According to ML-r2SCAN+rVV10 with HSE06 band edges, the trigonal CaMg₂Sb₂(0001)/monoclinic SrBi₂O₄(100) interface, lattice match 2 has a VBM of CaMg₂Sb₂ relative to SrBi₂O₄ of 2.9 eV.
At the ML-DFT-r2SCAN level, PdOsLu(001) (Pnma) shows a workfunction of 3.7 eV.